Learned estimates of DFT results for materials that may not exist

With ML-r2SCAN+rVV10, we obtain for NiAg2(NH3)2(CN)4 (space group #15) a slope of Eg versus pressure of -166 meV/GPa.
With ML-r2SCAN, we obtain for ThCdO3 (space group #62) a slope of Eg versus pressure of 19 meV/GPa.
Calculations on BaSrHf5In6Ga2O24 (space group #157) with ML-r2SCAN yield a slope of Eg versus pressure of 43 meV/GPa.
With ML-r2SCAN, we obtain for Mg4ZrSb4 (space group #2) a slope of Eg versus pressure of -30 meV/GPa.